Estimated by a model fitted to DFT

We ran surrogate HSE06 on As on C's site next to interstitial Cl in C (Fd-3m) (remark: shallow levels aren't counted) and found that its E(+1/0) − E_VBM is 2.87 eV.
We ran surrogate HSE06 on a single Sb atom replacing Zr immediately neighbouring substitutional C on the O site in monoclinic ZrO2 and found that its energy gain upon C_O(+4) + Sb_Zr(+1) → C_O–Sb_Zr(+5) is 0.26 eV.
When Zn at a C site next to a missing Si atom in 4H-SiC is calculated with ML-estimated HSE06, the binding energy (positive if they attract) (Fermi level at mid-gap) is 3.64 eV.
When interstitial vanadium diffusion in β-silicon nitride (P6_3/m, No. 176) (q=+3) is calculated with estimated DFT-r2SCAN, the migration barrier is 0.73 eV.
When the S-on-Ge substitution in the first coordination shell of the C_i defect in diamond-cubic Ge (Fd-3m) is calculated with surrogate HSE06 (remark: shallow levels aren't counted), the +1/0 thermodynamic level (from VBM) is 0.01 eV.
We ran surrogate HSE06 on a single Pt atom replacing Si immediately neighbouring interstitial Cr in silicon and found that its neutral complex dissociation energy is 1.62 eV.
When the V_Zr defect and N on the O sublattice side by side in HfZrO4 (Pc) (an ordered alloy) is calculated with estimated HSE06, the binding energy of the neutral pair is 4.79 eV.
We ran ML-r2SCAN on the +1 state of Sn_int in zinc-blende ZnSe and found that its energy barrier for diffusion (excluding formation) is 0.87 eV.
When a complex of a single Li interstitial and the Mn_i defect at nearest-neighbour separation in rutile TiO2 (P42/mnm) is calculated with estimated HSE06 (remark: shallow levels aren't counted), the transition level above valence band (+3/+2) is 2.24 eV.
We ran estimated HSE06 on Ta on Sc's site next to interstitial Sc in bixbyite Sc2O3 and found that its charge-conserving binding energy for Ta_Sc(-2) + Sc_i(0) → Ta_Sc–Sc_i(-2) is 1.9 eV.
We ran estimated HSE06 on the first-neighbour pair formed by Cu substituting for Hf and Si substituting for Hf in HfO2 (Pca21) (remark: shallow levels aren't counted) and found that its (-1/-2) level measured from the valence band maximum is 1.98 eV.
When Be occupying one Ga site directly beside one C atom in an interstitial position in zinc-blende GaP (F-43m) is calculated with ML-HSE06, the binding energy for Be_Ga(-1) + C_i(-1) → Be_Ga–C_i(-2) is 0.11 eV.
When the interstitial C atom in the -2 charge state in SiO2 (P3221) (α-quartz) is calculated with ML-predicted HSE06, the long-range migration barrier is 2.1 eV.
When Cu_Cd + V_Cd complex with charge -2 in CdTe (F-43m) (zinc-blende) is calculated with surrogate r2SCAN, the kinetic barrier to long-range diffusion is 1.27 eV.
We ran ML-estimated HSE06 on a nearest-neighbor pair of Ga in place of one Mg atom and C at an O site in rock-salt MgO and found that its binding energy of the pair in charge state -1 is 2.3 eV.
We ran ML-predicted r2SCAN on B_int(+1) in AlN (wurtzite) and found that its rate-limiting migration barrier is 1.29 eV.
We ran ML-HSE06 on the Ba_Ce-Lu_Ce pair in cubic CeO2 (remark: shallow levels aren't counted) and found that its ε(-1/-3) referenced to the valence band edge is 1.31 eV.
We ran ML-predicted HSE06 on Sr_Y–V_Y pair, q = -4 in Y2O3 (Ia-3) (bixbyite) and found that its migration energy is 2.61 eV.
When W on Ga's site next to W on Ga's site in wurtzite GaN is calculated with ML-estimated HSE06 (remark: shallow levels aren't counted), the distance of the +1/0 level below the conduction band is 0.44 eV.
We ran surrogate HSE06 on Be on Sr's site next to W on Ti's site in tetragonal SrTiO3 (I4/mcm) and found that its binding energy when E_F lies at the conduction band's bottom is 0.2 eV.
When interstitially diffusing Ge, q = +2 in zinc-blende BAs is calculated with surrogate HSE06, the kinetic barrier to long-range diffusion is 1.99 eV.
When the As_O-P_Ga complex in β-Ga2O3 is calculated with ML-predicted HSE06 (remark: shallow levels aren't counted), the transition level above valence band (+7/+5) is 0.66 eV.
When the Be_i defect and a single In atom replacing Zn side by side in wurtzite ZnO is calculated with estimated HSE06, the binding energy (positive if they attract) (between neutral defects) is -0.57 eV.
We ran surrogate HSE06 on Cl on the O sublattice immediately neighbouring substitutional B on the Al site in α-Al2O3 (remark: shallow levels aren't counted) and found that its transition level above valence band (+1/-1) is 6.68 eV.
When the Si_As-Te_As pair in zinc-blende GaAs is calculated with ML-HSE06, the binding energy of the neutral pair is 1.63 eV.
We ran ML-predicted HSE06 on the Al_In-F_P complex in zinc-blende InP (remark: shallow levels aren't counted) and found that its (+2/0) level measured from the valence band maximum is 0.94 eV.
When Cl_O + V_O complex [+3] in hexagonal La2O3 is calculated with ML-predicted r2SCAN, the migration enthalpy is 1.36 eV.
When B on Ga's site next to interstitial vanadium (V, which isn't a vacancy) in zinc-blende GaSb (F-43m) is calculated with ML-DFT-HSE06 (remark: shallow levels aren't counted), the (+/0) defect level above the top of the valence band is 0.55 eV.
We ran ML-predicted HSE06 on Si at a site normally held by Sn with one Zr atom in place of a host Sn atom as its nearest neighbour in rutile SnO2 (remark: shallow levels aren't counted) and found that its +1/0 level relative to the VBM is 0.65 eV.
When a complex of substitutional Be on the B site and a single Ti atom replacing B at nearest-neighbour separation in cubic BN is calculated with ML-predicted HSE06, the binding energy (positive if they attract) (between neutral defects) is 4.7 eV.
When Mg substituting for In and Si at a site normally held by Ga on neighbouring sites in In0.5Ga0.5As, with In and Ga in alternate (001) planes (the real alloy is mostly random) is calculated with ML-HSE06, the neutral binding energy is 0.9 eV.
When the first-neighbour pair formed by Ca substituting for Ge and a single Co interstitial in hexagonal GeO2 is calculated with estimated HSE06, the E_B (neutral) is 6.15 eV.